Estimates, from a fitted model

For each compound: ML-estimated hardness [GPa]; ML-estimated mean atomic volume [Å³ per atom]; ML-estimated Debye temperature [K]; ML-estimated modulus of rigidity [GPa]
Y2.4Sc0.6GaN is 8.8 20.2 411 73
CaZn3Ga is 3.81 18.90 305 32
O2B is 5.2 12.29 374 15
Ag2Zn11 is 1.89 15.25 289 34
B0.2Ga0.8N is 18.3 10.37 677 130
Co0.42Fe0.58Ge (space group P2_13) is 6.8 12.87 388 69
V5CuB2 is 14.8 11.22 646 130
Cu3Fe is 2.53 11.95 344 51
HIrNaO5S is 4.86 11.23 340 29
Ta0.02V0.98C is 30.6 9.33 927 210
Ho2NiGe2Au4 is 3.58 18.25 210 38
Rb0.2Tl1.8S6SnAs2 is 0.482 25.6 181 13
Zr1.13Ti0.87O4 is 9.1 11.23 595 90
YAsS is 3.45 20.4 366 55
NbLiS3 is 2.16 18.86 311 24
SiZrMoMn is 10.9 15.40 458 100
Cu1.7Pd0.3 is 3.02 12.30 327 48
SnCs2Cl4 is 0.52 36.8 138 6.7
Mn2La5B6 is 7.8 17.70 325 45
Y2.99Sm0.01Ga5S12 (space group Ia-3d) is 4.78 21.4 342 33
Rb2OAgS4 (space group Fddd) is 1.30 26.9 169 8
BTaW is 22.2 12.61 460 190
Cu0.2Ni0.8 is 1.63 11.04 439 76
Fe5In3O12 is 9.6 11.47 503 67
Pt0.38Rh0.62 is 1.02 14.23 387 120
In0.798Sb0.042Te (space group Fm-3m) is 1.59 32.9 152 14
Fe0.97Sb1.99As0.005P0.015O4 is 2.61 15.57 262 20
Ho3Al4Rh4 is 6.7 17.99 274 43
WHo2YbBrO7 is 7.8 13.78 350 60
LiC3 is 5.9 10.05 570 40
Li5SiP3 (space group P2_1/c) is 5.1 15.87 533 36
Nd3SbO6 is 6.1 15.97 330 43